Crystal, Symmetry, Theory, Effective mass of holes [m₀]
KMgPO4, "Pm, no. 6", ML-DFT (r2SCAN), 5.7